Estimates from a network trained on simulations for materials that may not exist:

1. MgCdSb<sub>2</sub>Te<sub>2</sub>S<sub>3</sub> (P-3m1): ML-r²SCAN+rVV10 shear modulus G 22.1 GPa
2. a-S<sub>83</sub>Si<sub>13</sub>Sb<sub>4</sub>: ML-DFT-HSE06 (remark: a learned potential made the glass) predicted band gap (tail states excluded) 3.05 eV
3. C<sub>20</sub>H<sub>28</sub>Br<sub>2</sub>N<sub>8</sub> (P2): ML-r²SCAN+rVV10 hole effective mass 8.8 m_e
4. Ba<sub>3</sub>NiS<sub>2</sub>O<sub>9</sub> (P6<sub>3</sub>/mmc), (10-11) surface plane: ML-DFT-r2SCAN *CO adsorption energy ΔE from r2SCAN -0.62 eV
5. Fr<sub>2</sub>TeBr<sub>4</sub>Cl<sub>2</sub> (P-1): ML-r²SCAN+rVV10 hole effective mass 1.91 m_e
6. monolayer InSe on Mo(110): ML-r²SCAN+rVV10 work of adhesion W<sub>adh</sub> for rigid separation 4.13 J m-2
7. film of rhombohedral SrSn<sub>2</sub>As<sub>2</sub>(0001) on cubic GaSb(110): ML-r²SCAN+rVV10 (remark: this method failed a lab check) work of separation 0.34 J m-2
8. Ru4CN3 (P2/c), neutral C vacancy, C-rich: ML-DFT-r2SCAN formation energy 0.40 eV